Properties predicted by machine learning for materials that may not exist (not simulated directly)

Compound	Symmetry	Method	Static dielectric constant
BiMgTaO6	P-421m	ML-r2SCAN meta-GGA	26.4
ScSbSe<sub>3</sub>	Pnma	ML-r2SCAN and r2SCAN+rVV10	25.5
Sm<sub>3</sub>Si<sub>6</sub>N<sub>11</sub>	P4bm	ML-r2SCAN meta-GGA	13.1
ZnZrN<sub>2</sub>	P3m1	ML-r2SCANh	35.5